Estimates, from a fitted model

Columns: ML-estimated Poisson's ratio ν; ML-estimated volume per atom [Å³ per atom]; ML-estimated melting temperature T_m [K]
ZrVInN (space group #225), 0.26, 14.9, 1904
CsIr₃, 0.33, 22, 1606
Sc₃N₂, 0.25, 14.0, 2424
lead(IV) sulfide, 0.31, 24, 1021
Y₆Ti₂Zn₂O₁₅, 0.30, 12.8, 2047
NaGaH₅N, 0.25, 11.9, 457
IrGe₂, 0.37, 16.7, 1406
Al2H6PbO7, 0.26, 9.4, 837
Ge₀.₄Sn₀.₆C, 0.20, 14.3, 1414
MgAg₂, 0.36, 17.7, 1054
FeNbMn, 0.27, 13.6, 1702
TiCdNi₂Sb₂, 0.30, 18.5, 1230
Fe0.9Ni0.1Pt, 0.32, 13.7, 1704
Sr₂HfP₂O₉, 0.27, 13.4, 1872
Be₀.₆C₀.₄, 0.12, 7.0, 2281
SrSc₂Ge₄H₆N₂₁, 0.29, 12.7, 848